In0.125Ga0.875P/GaAs0.9375P0.0625 on GaAs(001)
functional: ML-HSE06 + SOC
remark: this method failed a lab check
conduction band offset of GaAs0.9375P0.0625 with respect to In0.125Ga0.875P: -0.11 eV

glassy Si-Zr-O-N (cation ratio Si:Zr = 84:16, N/(N+O) = 0.65)
functional: ML-r2SCAN+rVV10
remark: a learned potential made the glass
energy of formation ΔE_f: -1.76 eV per atom

CaOs4Sn6 (space group P-1)
functional: ML-DFT-r2SCAN
E_f: -0.03 eV per atom

hexagonal AlN(10-10) covered by tetragonal Ti5Se4(110)
functional: ML-r2SCAN+rVV10
remark: this method failed a lab check
ideal work of separation (W_sep): 1.11 J m-2

cubic TaN(100)/rhombohedral IrF3(01-12) contact
functional: ML-r2SCAN+rVV10 with HSE06 band edges
remark: this method failed a lab check
Schottky barrier to the conduction band: 2.34 eV

Na4MgFe3(PO4)4 (space group P-1, no. 2), (103) slab, from the bulk band edges
functional: ML-DFT-HSE06
IP: 5.13 eV

Cu3P8S6Cl3 (space group Pnma, no. 62)
functional: ML-DFT-HSE06
estimated VBM–CBM gap: 2.92 eV

largely disordered NiSr/a-HfO2 gate stack, interfacial oxygen 7 nm⁻²
functional: ML-DFT-r2SCAN
remark: a learned potential made the glass; this method failed a lab check
EWF: 3.47 eV

K3Sc(PO4)2 (space group Pmmn, no. 59)
functional: ML-DFT-r2SCAN
m_h: 5.2 m0

film of Sn(100) on Mg2SiO4(100)
functional: ML-r2SCAN+rVV10 with HSE06 band edges
Schottky barrier to the conduction band: 3.54 eV

K4VBr6 (space group P222, no. 16)
functional: ML-DFT-HSE06
high-frequency relative permittivity: 2.71

BaErAgSe3 (space group Cmcm, no. 63), Ba-on-Er antisite (Ba_Er)
functional: ML-DFT-HSE06
remark: further charges may be stable; 4f levels left out
trap level E_t − E_v (0/-): 0.01 eV

Ca3Ta/a-Al2O3 gate stack
functional: ML-DFT-r2SCAN
remark: a learned potential made the glass; this method failed a lab check
EWF: 3.28 eV

AlBi5IrO12 (space group C2/c, no. 15)
functional: ML-r2SCAN+rVV10
E_f: -1.48 eV per atom

Lu3Zr on amorphous SiO2
functional: ML-DFT-r2SCAN
remark: a learned potential made the glass
work per unit area to separate the interface without relaxation: 3.58 J m-2

InP (space group F-43m, no. 216), (110) slab, from the bulk band edges
functional: ML-r2SCAN+rVV10
IP: 5.38 eV